Properties predicted by machine learning for known or invented materials.

With ML-r²SCAN, we obtain for TiLi2K4Ge4O13 in P4nc, #104 a clamped-ion permittivity ε∞ computed with the r2SCAN functional of 2.77.

Calculations on Al3O7P in P31m, #157 with ML-r²SCAN yield a high-frequency dielectric constant ε∞ of 2.65.

Calculations on KMn2P3O12 in P213, #198 with ML-r2SCAN+U and HSE06 yield a high-frequency dielectric constant ε∞ of 3.50.

Calculations on LaRbSiSe4 in P1, #1 with ML-r²SCAN yield a clamped-ion permittivity ε∞ computed with the r2SCAN functional of 4.84.

With ML-r²SCAN, we obtain for NbK2BN6O12 in I-4, #82 a clamped-ion permittivity ε∞ computed with the r2SCAN functional of 2.63.

With ML-HSE06, we obtain for Rb2Mg2(SO4)3 in P213 a high-frequency dielectric constant ε∞ of 2.33.

Calculations on GaAlP2Se2S6 in C2, #5 with ML-r2SCAN and r2SCAN+rVV10 yield a high-frequency dielectric constant ε∞ of 5.27.

With ML-r2SCAN and HSE06, we obtain for Zn8V9YCs4O34 in Cm, #8 a high-frequency dielectric constant ε∞ of 3.24.

Calculations on CdBeMn2Se2S2 in P21/c, #14 with ML-r²SCAN yield a clamped-ion permittivity ε∞ computed with the r2SCAN functional of 5.73.

With ML-HSE06, on the structure from r2SCAN+U, we obtain for La2WO6 in P321 a high-frequency dielectric constant ε∞ of 4.19.

With ML-r2SCANh, we obtain for GeZrO3 in Amm2, #38 a high-frequency dielectric constant ε∞ of 4.56.

Calculations on Hf3Si2GeS12 in Cmmm, #65 with ML-r²SCAN yield a clamped-ion permittivity ε∞ computed with the r2SCAN functional of 6.49.

Calculations on CuCd3Si2O8 in P1, #1 with ML-HSE06, on the structure from r2SCAN+U yield a high-frequency dielectric constant ε∞ of 3.34.

Calculations on lanthanum tungsten oxide (La2W3O12) in P213, #198 with ML-HSE06, on the structure from r2SCAN yield a high-frequency dielectric constant ε∞ of 2.65.

With ML-r2SCAN and r2SCAN+rVV10, we obtain for yttrium bismuth sulfide (YBiS3) in P-4n2, #118 a high-frequency dielectric constant ε∞ of 9.3.

Calculations on barium vanadium nitride (Ba3VN5) in I4/mcm, #140 with ML-HSE06 yield a high-frequency dielectric constant ε∞ of 6.20.

With ML-r²SCAN, we obtain for V2SnPo6 in C2/c, #15 a clamped-ion permittivity ε∞ computed with the r2SCAN functional of 23.7.

With ML-r²SCAN, we obtain for Li8Ge2TeSe7 in P21/m, #11 a clamped-ion permittivity ε∞ computed with the r2SCAN functional of 4.84.

Calculations on Ni7Zn3SrGe7S25 in C2, #5 with ML-r2SCAN and r2SCAN+rVV10 yield a high-frequency dielectric constant ε∞ of 7.09.

Calculations on RbMgH3 in Pm-3m with ML-r²SCAN yield a high-frequency dielectric constant ε∞ of 3.41.

Calculations on zinc molybdenum nitride (ZnMoN2) in P21, #4 with ML-HSE06 yield a high-frequency dielectric constant ε∞ of 13.6.

Calculations on sodium aluminum titanium oxide (NaAlTi2O6) in R3, #146 with ML-r²SCAN yield a clamped-ion permittivity ε∞ computed with the r2SCAN functional of 4.49.

Calculations on Al2Sr3O5Cl2 in P212121, #19 with ML-HSE06 yield a high-frequency dielectric constant ε∞ of 2.85.

Calculations on lead titanium technetium oxide (Pb2TiTcO6) in C2/m, #12 with ML-HSE06 yield a high-frequency dielectric constant ε∞ of 7.47.